# Machine-learning estimates for possibly hypothetical materials (not first-principles results)

* NH4HfTeF3 (#28): ML-r2SCAN+rVV10 energy separation between the two highest valence bands 0.317 eV
* IrGa3Te4 (#186): ML-r2SCAN+rVV10 and r2SCAN electron effective mass including polaronic renormalisation 0.237 m₀
* Sn4As3S (Pm): ML-r2SCAN+rVV10 optical reflectivity R at 650 nm 62.2 %
* ZrV(BO3)2 (#148): ML-r2SCAN energy advantage of parallel spin alignment over the best alternative arrangement -8 meV per magnetic atom
* TbMn9Si2 (#141): ML-r2SCAN (remark: 4f moments left out) μ_0M_s 0.075 T
* Sn2B2S5 (P41212): ML-r2SCAN bandgap (r2SCAN, SOC not included) 1.85 eV
* Sr5NiIn6 (#71): ML-r2SCAN elastic modulus c12 27 GPa
* Hf9Sb10 (#166): ML-r2SCAN theoretical density 10.2 g cm⁻³
* Zn2CaSe3 (#164), calculated at 300 K: ML-r2SCAN+rVV10 50% quantile of the κL-weighted phonon frequency distribution 56.2 cm-1
* Sc10ZnBi6 (#162): ML-r2SCAN minimum unscreened ħω_p over polarizations 1.60 eV
* Y3RuPd2 (#123): ML-r2SCAN optical absorption per unit volume of a small spherical particle in water between 400 and 700 nm 23.9 μm²/μm³
* GeGdO(PO4) (#14): ML-r2SCAN+U vibrational zero-point energy 78 meV/atom
* Sn3(PO4)F3 (P1): ML-r2SCAN ionic permittivity 12.3
* Ti4Cu3 (#166): ML-r2SCAN cohesive energy (E_coh) 4.41 eV atom⁻¹
* Ba10H18KN3O6 (#2): ML-r2SCAN+rVV10 electron effective mass mn* (density of states) 2.05 m₀
* VFeTc2 (#123): ML-r2SCAN reflection dip wavelength λ_dip 485 nm